Machine-learning estimates, not calculations

P6_3/mmc CuS(0001)/I4/m Hf5Te4(110) by surrogate r2SCAN+rVV10 -> separation work 1.6 J/m^2
Pm-3m ZrRu(100)/P2_12_12_1 Ag2SiO3(001) by surrogate r2SCAN+rVV10 (remark: this method failed a lab check: work of separation) -> separation work 3.6 J/m^2